Estimated by a model fitted to DFT

a Ti8C5 (0001) [R-3m]/SnTe (100) [Fm-3m] stack was studied in ML-r2SCAN+rVV10 (remark: this method failed a lab check: work of separation), where its work per unit area to separate the interface into two free surfaces equals 2.97 J/m2.
a FePt (001) [P4/mmm]/Cu2ZnGeTe4 (001) [I-4] stack was studied in ML-r2SCAN+rVV10 (remark: this method failed a lab check: work of separation), where its work per unit area to separate the interface into two free surfaces equals 2.85 J/m2.